Predictions of a model fitted to DFT (not calculations)

film of Cu3Au(111) on HfN(110) (rock salt type)
functional: ML-r2SCAN+rVV10
remark: this method failed a lab check
work of separation: 3.01 J/m²

Hg3GaF6 (P4/mmm)
functional: ML-r2SCAN+rVV10
energy of formation: -1.93 eV/atom